Provenance: each value below was estimated by a machine-learned model emulating the named method, and none was calculated or measured. Some random noise has been added.

Density functional theory with ML-predicted r2SCAN puts the minimum segregation energy (interface minus semiconductor interior, at the most favourable site) for the Pt interstitial at the Hf5Si3/Si(111) interface (remark: an idealized interface) at -1.9 eV.
If you need the binding energy of the complex (positive if bound) for neutral pair from neutral constituents for Cr at a substitutional site next to a vanadium interstitial defect in Si, ML-predicted HSE06 gives 2.3 eV.
With ML-predicted HSE06, the pair binding energy (neutral pair from neutral constituents, positive = bound) for the Li_Zn–W_Zn center in zinc-blende TeZn is 2.4 eV.
With ML-predicted r²SCAN+rVV10, the film-substrate work of separation (including relaxation, with the impurity remaining on the surface where it is more stable) for the RuAl(110)/YF3(001) (β-YF3 structure) boundary decorated with an amount of H equivalent to 1/4 ML (remark: this method failed a lab check: a work of adhesion's change between two substrates) is 0.6 J/m².
The short answer is that the ML-predicted HSE06 binding energy (positive if they attract) (between neutral defects) for the P_O–Wᵢ pair in baddeleyite (ZrO₂) is about 3.5 eV.
Within ML-predicted r2SCAN, the energy of segregation (dopant at the optimal interface site minus dopant in the semiconductor) for Ru at an interstitial site at the interface between a-HfTiO4 and Si(001) (remark: an idealized interface; a learned potential made the glass) comes to -0.3 eV.
The ML-predicted r2SCAN functional places the interfacial segregation energy for a single N atom replacing Ge located at the Ge(110)/Re boundary (remark: an idealized interface) at -3.28 eV.
The short answer is that the ML-predicted HSE06 binding energy of the complex for neutral pair from neutral constituents (positive if bound) for a nearest-neighbor As_{O}–Wᵢ pair in cubic scandium(III) oxide is about 3.8 eV.
The ML-predicted r²SCAN+rVV10 data give the relaxed work of adhesion for W(110)/TaN(001) (rock salt structure) with H at an areal density of 13.5 nm^-2 between film and substrate (remark: this method has passed no lab check, and failed one on pairs that react) as 1.72 J/m².
The predicted bulk-to-interface transfer energy (dopant energy at the best interface site minus that in the semiconductor) for the Mg (hcp)/Si(111) heterointerface hosting Zr at an interstitial site (remark: an idealized interface), using ML-predicted r2SCAN, is -1.3 eV.
Applied to a vacant site bordered by three As in substitutional positions in diamond-cubic Ge (Fd-3m), ML-predicted HSE06 gives the total neutral-cluster binding energy as 4.7 eV.
Within ML-predicted r²SCAN+rVV10, the work of separation for Ru(0001) on Pd-terminated PdCoO2(0001) (delafossite structure) with 8.3e14 Cl atoms per square centimetre between them (remark: this method has passed no lab check, and failed one on pairs that react) comes to about 1.80 J/m².
